Compound; Symmetry; Method; Remark; ω_max(Γ) [cm^-1]
LaBiTc2O10; P1; ML-r2SCAN+rVV10; without LO-TO splitting; 966
Cs8Rb4Ti3O12; Cmce; ML-r²SCAN; without LO-TO splitting; 799
BaHgGa4O8; P-31m; ML-r2SCANh; without LO-TO splitting; 818
La3BiO6; Cmcm; ML-r²SCAN; without LO-TO splitting; 561
Ti3Ga2SiO11; P21/c; ML-r²SCAN; without LO-TO splitting; 938
Yb2Te5O13; P-1; ML-r²SCAN; without LO-TO splitting; 779
Li4Cu2SbAsS8; P-4; ML-r²SCAN; without LO-TO splitting; 410
Li7BiS2; I41/amd; ML-r2SCAN+rVV10; without LO-TO splitting; 464
Sc3As5O12; P-1; ML-r²SCAN; without LO-TO splitting; 837
Ba3MoO6; R3; ML-r²SCAN; without LO-TO splitting; 739
RaC2O5; Cm; ML-HSE06; without LO-TO splitting; 1693
CaTi2O5; C2/c; ML-r²SCAN; without LO-TO splitting; 832
In2TaO5; Cc; ML-r²SCAN; without LO-TO splitting; 836
Sr2LaRuO6; P21/c; ML-r²SCAN; without LO-TO splitting; 714
Cs2CaH4; P21; ML-r²SCAN; without LO-TO splitting; 1128
Tl2CaCu(NO2)6; Fmmm; ML-r²SCAN; without LO-TO splitting; 1471
Th5O(PO4)6; R-3; ML-r²SCAN; without LO-TO splitting; 1172
LiAgV2O4F4; P2/c; ML-r²SCAN; without LO-TO splitting; 951
Na2ZnPt2O6; C2/m; ML-r²SCAN; without LO-TO splitting; 576
Ba2PbPuO6; Fm-3m; ML-r²SCAN; without LO-TO splitting; 661
BiScS3; Pnma; ML-r2SCANh; without LO-TO splitting; 350
DyBiO3; R-3; ML-r²SCAN; without LO-TO splitting; 589
Er3GaTe2; Immm; ML-r2SCAN+rVV10; without LO-TO splitting; 191
MnGeS3; C2/m; ML-r2SCAN+rVV10; without LO-TO splitting; 411